| compound | symmetry | method | result |
|---|---|---|---|
| hexagonal Cr2InO6 | P6222 | ML-r²SCAN+rVV10 | Young's modulus 215 GPa |
| triclinic SrAu2SnSeS3 | P1 | ML-r²SCAN+rVV10 and r²SCAN | maximum energy harvesting figure of merit 3.36 GPa |